Machine-learning estimates for known or invented materials:

crystal  symmetry  case  method  remark  result
AlGaN2(000-1)–Ni2In3 interface  -  -  ML-r²SCAN with HSE06 band edges  this method failed a lab check  n-type SBH 2.6 eV
LiZr2Ir2CuMg2  R3m  -  ML-r²SCAN+rVV10  -  bulk modulus K 134 GPa
BaAl4SnO8  C2  -  ML-r2SCAN  -  elastic shear modulus 43 GPa
Al4ZnCdSe4S4  P1  -  ML-HSE06  -  predicted electronic band gap 3.5 eV
CoAl(110) on LiF(110) (rock salt structure)  -  -  ML-r²SCAN+rVV10 with HSE06 band edges  -  n-type SBH 5.6 eV
amorphous Si–B–Ca–O–N (29.3 at.% Si, 10.2 at.% B, 3 at.% Ca, 19 at.% O and 38.6 at.% N)  -  -  ML-r²SCAN with HSE06's shift  a learned potential made the glass; this method failed a lab check  predicted optical gap E_opt from Tauc extrapolation 4.7 eV
CaLa4Hf12Al8Sn  P4/mmm  -  ML-r2SCAN  -  formation energy per atom -0.3 eV per atom
tetragonal ZrH2(101)/cubic CaF2(111)  -  -  ML-r²SCAN+rVV10 with HSE06 band edges  this method failed a lab check  n-type SBH 2.6 eV
LaVBPd5  Pnma  palladium diffusion via vacancies, path: the easiest  ML-r²SCAN on a learned potential's paths  -  migration barrier Em 0.9 eV
PbTiSiO6  P2_1/c  -  ML-r²SCAN+rVV10  -  bulk modulus K 175 GPa
amorphous Ga–Zn–W–O (14.8 at.% Ga, 14.8 at.% Zn, 8.3 at.% W and 62 at.% O)  -  -  ML-r²SCAN+rVV10  a learned potential made the glass  ΔE_form -1.9 eV per atom
a-Co49Ta21Ni24B6  -  -  ML-r2SCAN  a learned potential made the glass  ΔE_form 0.0 eV per atom